LuNbO4 (C2/c), Cl on O's site
functional: ML-r2SCAN with HSE06 band edges
remark: further charges may be stable
ε(+1/0) − E_v: 3.82 eV

Fm-3m CaS(100) on Fd-3m ZnCr2O4(100)
functional: ML-r2SCAN+rVV10
remark: this method failed a lab check
ideal work of separation: 1.52 J/m^2

Sr2Pd5Ag5 (Pmmm)
functional: ML-r2SCAN
plasma frequency: 4.52 eV

AgCdF4 (I4/mcm)
functional: ML-r2SCAN
CBM effective mass: 19.4 m_0

P3In2Sb5 (I-43m), (321) surface
functional: ML-r2SCAN+rVV10
surface energy per unit area: 0.55 J/m^2

MoTa2C (Cmcm), (010) surface
functional: ML-r2SCAN
energy of adsorption of H2O (r²SCAN meta-GGA): -1.01 eV

MnRe2 (Fd-3m)
functional: ML-r2SCAN
ΔE_f: 0.13 eV atom⁻¹

KPt2B (P4/mmm)
functional: ML-LDA
incompressibility: 94 GPa

Ni (111) on caesium chloride-type RuSi (110)
functional: ML-r2SCAN+rVV10
remark: this method failed a lab check
ideal work of separation: 4.22 J/m^2

1L-MoSSe (S side down)/Al (100) interface
functional: ML-r2SCAN+rVV10 with HSE06 band edges
remark: this method failed a lab check
n-type SBH: 0.39 eV

junction between InxAl1−xSb (x = 0.0625) and InxGa1−xSb (x = 0.3125) grown on GaSb(001)
functional: ML-HSE06 with spin–orbit coupling
remark: this method failed a lab check
valence band offset (In0.0625Al0.9375Sb relative to In0.3125Ga0.6875Sb): -0.49 eV

Be3WN4 (Pcca), Al_Be center
functional: ML-DD-RSH-CAM
remark: further charges may be stable
ε(+1/0) − E_v: 3.54 eV

Ni5Ga3 (P63/mmc), Va_Ni⁰ center, Ni-rich
functional: ML-r2SCAN
formation enthalpy: 0.66 eV

CaLa4O9 (P2/c)
functional: ML-r2SCAN
ε_∞: 4.01

Sc4LaN2S (P-6m2)
functional: ML-r2SCAN
ΔE_f: -1.54 eV atom⁻¹

Sr20Li5Bi3Te15As2 (P1)
functional: ML-DD-r2SCANH with spin-orbit coupling
estimated VBM–CBM gap: 1.96 eV

ScSb (100)/trigonal Pr2O3 (0001) stack
functional: ML-r2SCAN+rVV10
remark: this method failed a lab check
ideal work of separation: 1.05 J/m^2

LaNaW2O8 (P-1)
functional: ML-HSE06
ε_∞: 3.54

InGa2As3 (P-1), (001) surface, from the bulk band edges
functional: ML-r2SCAN+rVV10
ionisation energy: 4.96 eV

film of Ti (0001) on Si2CN4 (100)
functional: ML-r2SCAN+rVV10 with HSE06 band edges
remark: this method failed a lab check
n-type SBH: 2.63 eV

NaZnH3 (R3m)
functional: ML-r2SCAN
electronic part of the relative permittivity at the r²SCAN level: 3.45

Ba5Y4Zn4 (I4/m)
functional: ML-r2SCAN
plasma frequency: 1.67 eV

Ca6NdBi10 (P-3)
functional: ML-r2SCAN
bulk resistivity at room temperature: 93 μΩ-cm

amorphous Si41Pt31Sr28 oxide
functional: ML-r2SCAN+rVV10
remark: a learned potential made the glass
formation energy per atom (E_form): -2.63 eV atom⁻¹

Bi2SnTe4 (R-3m)
functional: ML-r2SCAN+rVV10
CBM effective mass: 0.191 m_0

BiGaO3 (Pnma), (121) surface, from the bulk band edges
functional: ML-HSE06
ionisation energy: 6.86 eV

CaZnTi2O6 (C2/c)
functional: ML-r2SCAN
modulus of rigidity (G): 35.8 GPa

Ni8Co (I4/mmm), (631) surface
functional: ML-r2SCAN
work function φ: 4.66 eV

Ru4GaGe3 (Cm)
functional: ML-r2SCAN
plasma frequency: 4.25 eV

RaIn4Se7 (Pc), (010) surface
functional: ML-r2SCAN+rVV10
ionisation energy: 5.69 eV

a-Sb0.42Te0.38Se0.2
functional: ML-r2SCAN+rVV10
remark: a learned potential made the glass
formation energy per atom (E_form): -0.05 eV atom⁻¹

a-Zr0.62La0.24Si0.14O1.88
functional: ML-r2SCAN+rVV10
remark: a learned potential made the glass
Young's modulus: 111 GPa